Ca5In3Pd2Au8 (P-4m2); ML-r2SCAN; bulk modulus: 77 GPa
Fm-3m KF(100) on Pm-3m SrTl(100); ML-r²SCAN+rVV10 (remark: this method failed a lab check); work of separation: 0.4 J/m²
Ti2Ga (I4/mmm), (101) surface; ML-r2SCAN; work function: 3.7 eV
Zn4Pd3O5 (P-62m), (11-21) surface; ML-r2SCAN; surface energy: 1.1 J/m²